All values below are estimates from a machine-learned model of what the named method would give, not calculations or measurements. Some random noise has been added.

Our ML-estimated HSE06 estimate of the binding energy for the Ta-on-Ge substitution immediately neighbouring Be at a site normally held by Ge in SiGe (F-43m) (remark: all defects neutral) is 0.9 eV.
Going by ML-estimated HSE06, the pair binding energy for a complex of the F_i defect and an extra H atom between lattice sites at nearest-neighbour separation in zinc-blende GaSb (remark: all defects neutral) should be about 1.44 eV.
Applied to the Zr_Si substitutional defect as a nearest neighbour of Li at an interstitial site in SiGe, ordered as zinc blende (the real alloy is random), ML-estimated HSE06 gives the binding energy (drop in energy from two distant neutral defects to one neutral pair) as 1.0 eV.
Applied to GaSb (F-43m) with one C atom in an interstitial position sitting right next to Ca substituting for Ga (remark: all defects neutral), ML-estimated HSE06 gives the defect-defect binding energy as 1.6 eV.
The binding energy (drop in energy from two distant neutral defects to one neutral pair) for hafnon, HfSiO4 containing one Cd atom in place of a host Hf atom and vanadium occupying one Si site as nearest neighbours, according to ML-estimated HSE06, is 5.98 eV.
With exchange and correlation described by ML-estimated HSE06, the binding energy (neutral pair relative to its separate neutral parts, positive if bound) for a pair of adjacent defects in SiGe (F-43m) comprising one Ni atom in place of a host Ge atom and Be substituting for Si is about 0.1 eV.
Estimated incremental interstitial binding energy for a single Mo interstitial bound to a single Be3V defect in germanium (remark: all defects neutral) (ML-estimated HSE06): 2.2 eV.
